Estimates for ideal, clean interfaces

| Compound | Method | Remark | Work of separation [J/m²] |
|---|---|---|---|
| Hf (0001)/LuIr2 (111) | ML-r²SCAN+rVV10 | - | 6 |
| cubic BN (110)/tetragonal HfO2 (101) | ML-r²SCAN+rVV10 | - | 1.2 |
| Ca2Ge (100)/Li3Sb (100) | ML-r²SCAN+rVV10 | - | 1.5 |
| Be (10-10)/TiSi2 (001) [Cmcm] | ML-r²SCAN+rVV10 | - | 2.6 |
| Cr5B3 (001)/Sr2ZnN2 (001) | ML-r²SCAN+rVV10 | this method failed a lab check: work of separation | 3.3 |
| tetragonal HfO2 (101)/K3Bi (0001) | ML-r²SCAN+rVV10 | - | 0.7 |
| Ba (110) coating on SnO2-terminated cubic perovskite-type BaSnO3 (001) | ML-r²SCAN+rVV10 | this method failed a lab check: a work of adhesion's change between two substrates | 2.9 |
| P-3m1 HfTe2(0001) on F-43m BeTe(111)A | ML-r²SCAN+rVV10 | this method failed a lab check: work of separation | 0.4 |
| LaOCl (001)/CaHI (001) | ML-r²SCAN+rVV10 | - | 0.4 |
| NdZn (111)/Ba2BiSbO6 (01-12) | ML-r²SCAN+rVV10 | this method failed a lab check: work of separation | 2.1 |
| Pnma TiSi(110) on P21/m ZrS3(001) | ML-r²SCAN+rVV10 | this method failed a lab check: work of separation | 1.9 |
| HfSi (210)/Mo5Ge3 (110) | ML-r²SCAN+rVV10 | - | 3.2 |
| Rh (111) coating on α-MoB-type MoB (110) | ML-r²SCAN+rVV10 | this method has passed no lab check, and failed one on pairs that react | 4.6 |
| Au (111)/Cr2O3 (0001) | ML-r²SCAN+rVV10 | this method failed a lab check: work of separation | 1.1 |
| R-3c NaNO3(0001) on Fd-3m C(111) | ML-r²SCAN+rVV10 | - | 2 |
| P-62m Pt2Ge(10-11) on C2/m HgCdO2(100) | ML-r²SCAN+rVV10 | this method failed a lab check: work of separation | 1.4 |